Estimates, from a fitted model

For each compound: ML-estimated phononic thermal conductivity [W/(m K)]; ML-estimated characteristic Debye temperature [kelvins]
Zr5Sn2P2 4.85 306
Ca0.588Ba0.392Fe4Sb12.08 1.60 292
Ba1.95K0.05CoTe3 0.87 170
CsTe2Y 1.64 174
AlSiB2 22.9 757
NbCoGe 13.8 468
ZrInSi 5.9 360
GaAs0.85N0.15 13.8 348